| Compound | Method | Remark | Formation energy [eV/atom] |
|---|---|---|---|
| Al0.73Si0.27O1.189N0.297 glass | ML-r2SCAN | a learned potential made the glass | -2.64 |
| As16Sb34Se50 glass | ML-r²SCAN+D3 | a learned potential made the glass | -0.11 |